Machine-learning estimates for real and hypothetical materials (not simulated directly)

AgIn4AcSe8 (space group Cmc21) / ML-r2SCAN+rVV10 (remark: without LO-TO splitting) / ω$_{max}$(Γ) 237 cm^-1
sodium scandium pyrophosphate (NaScP$_2$O$_7$) (space group No. 4) / ML-DFT-r2SCAN (remark: without LO-TO splitting) / ω$_{max}$(Γ) 1224 cm^-1
F$_8$O$_5$Y$_6$ (space group No. 62) / ML-DFT-r2SCAN (remark: without LO-TO splitting) / ω$_{max}$(Γ) 619 cm^-1
C$_4$H$_4$Cu$_2$O$_6$ (space group No. 9) / ML-r2SCAN+rVV10 (remark: without LO-TO splitting) / ω$_{max}$(Γ) 3254 cm^-1
F$_{12}$Na$_5$Ni$_2$ (space group No. 12) / ML-r2SCAN+U (remark: without LO-TO splitting) / ω$_{max}$(Γ) 623 cm^-1
Ba2SbZnS5 (space group Cmc21) / ML-r2SCAN+rVV10 (remark: without LO-TO splitting) / ω$_{max}$(Γ) 339 cm^-1
AgAs$_2$InSe$_6$ (space group No. 5) / ML-r2SCAN+rVV10 (remark: without LO-TO splitting) / ω$_{max}$(Γ) 277 cm^-1
Nd2ZrTaNbZnO11 (space group P2_1/c, #14) / ML-r2SCANh (remark: without LO-TO splitting) / ω$_{max}$(Γ) 830 cm^-1
Ca$_2$NpO$_6$Si (space group No. 14) / ML-r2SCAN+U (remark: without LO-TO splitting) / ω$_{max}$(Γ) 803 cm^-1
Ag$_2$EuGeSe$_4$ (space group No. 123) / ML-r2SCAN+rVV10 (remark: without LO-TO splitting) / ω$_{max}$(Γ) 232 cm^-1
indium(III) molybdate (In$_2$Mo$_3$O$_{12}$) (space group No. 60) / ML-r2SCAN+U (remark: without LO-TO splitting) / ω$_{max}$(Γ) 1021 cm^-1
KFr3O2 (space group Ibam) / ML-DFT-r2SCAN (remark: without LO-TO splitting) / ω$_{max}$(Γ) 310 cm^-1
francium fluoride (FrF) (space group No. 225) / ML-DFT-r2SCAN (remark: without LO-TO splitting) / ω$_{max}$(Γ) 134 cm^-1
Ba$_6$Ga$_8$Pd$_{17}$Sb$_2$Zn (space group No. 139) / ML-DFT-r2SCAN (remark: without LO-TO splitting) / ω$_{max}$(Γ) 233 cm^-1
GaTa4Se8 (space group F-43m) / ML-DFT-r2SCAN (remark: without LO-TO splitting) / ω$_{max}$(Γ) 284 cm^-1
Cr$_4$NiS$_8$Ti (space group No. 216) / ML-DFT-r2SCAN (remark: without LO-TO splitting) / ω$_{max}$(Γ) 395 cm^-1
Ba$_{15}$Cu$_{16}$O$_{24}$Sr (space group No. 8) / ML-DFT-HSE06 (remark: without LO-TO splitting) / ω$_{max}$(Γ) 739 cm^-1
O$_6$OsRuSr (space group No. 149) / ML-DFT-r2SCAN (remark: without LO-TO splitting) / ω$_{max}$(Γ) 720 cm^-1
BaBiP$_2$Y$_2$ (space group No. 165) / ML-r2SCAN+rVV10 (remark: without LO-TO splitting) / ω$_{max}$(Γ) 286 cm^-1
C$_2$CsGdO$_6$ (space group No. 15) / ML-DFT-r2SCAN (remark: without LO-TO splitting) / ω$_{max}$(Γ) 1555 cm^-1
YGG garnet / ML-HSE06+D3 (remark: without LO-TO splitting) / ω$_{max}$(Γ) 760 cm^-1
F$_6$FeMn (space group No. 2) / ML-r2SCAN+U (remark: without LO-TO splitting) / ω$_{max}$(Γ) 611 cm^-1
O$_4$Pr$_4$S$_3$ (space group No. 38) / ML-DFT-r2SCAN (remark: without LO-TO splitting) / ω$_{max}$(Γ) 523 cm^-1
NaO$_5$SbTi (space group No. 14) / ML-DFT-r2SCAN (remark: without LO-TO splitting) / ω$_{max}$(Γ) 881 cm^-1